{"compound": "SrLaAl6", "space_group": "P31", "method": "ML-r²SCAN", "intensity reflection coefficient at 650 nm [%]": 62}
{"compound": "BaLa2Y2ScIr2O12", "space_group": "P1", "method": "ML-r2SCAN+U", "estimated hydrostatic deformation potential of the lowest direct gap (dE/d ln V) [eV]": -0.1}